Machine-learning estimates, not calculations

Compound, Space group, System, Method, Remark, E_C − ε(0/-1) [eV]
HfO2, Pca21, Ti on Hf's site next to interstitial Li, ML-HSE06, shallow levels aren't counted, 1.19